| Compound | Functional | Remark | n-type SBH [eV] |
|---|---|---|---|
| monolayer MoSe2 on TaSe2 | ML-r2SCAN+rVV10 with HSE06 band edges | this method failed a lab check | 1.58 |
| PdBi2 contact to ML ZrNCl | ML-r2SCAN+rVV10 with HSE06 band edges | this method failed a lab check | 0.14 |
| HfN(100) contact to ML arsenene | ML-r2SCAN+rVV10 with HSE06 band edges | this method failed a lab check | 0.44 |
| NbSe2 contact to ML ZrNCl | ML-r2SCAN+rVV10 with HSE06 band edges | this method failed a lab check | 1.13 |
| Y(0001) contact to ML MoSe2 | ML-r2SCAN+rVV10 with HSE06 band edges | this method failed a lab check | 0.71 |
| Sn(101) contact to ML h-BN | ML-r2SCAN+rVV10 with HSE06 band edges | this method failed a lab check | 2.82 |
| monolayer h-BN on MoSi2(110) | ML-r2SCAN+rVV10 with HSE06 band edges | this method failed a lab check | 2.61 |
| monolayer ZrSe2 on Sb(01-12) | ML-r2SCAN+rVV10 with HSE06 band edges | this method failed a lab check | 0.23 |
| Ti(0001) contact to ML PdSe2 | ML-r2SCAN+rVV10 with HSE06 band edges | this method failed a lab check | 1.20 |
| HfN(100) contact to ML BiOBr | ML-r2SCAN+rVV10 with HSE06 band edges | this method failed a lab check | -0.89 |
| TiN(110) contact to ML InSe | ML-r2SCAN+rVV10 with HSE06 band edges | this method failed a lab check | 0.64 |
| As(0001) contact to ML PdS2 | ML-r2SCAN+rVV10 with HSE06 band edges | this method failed a lab check | 0.55 |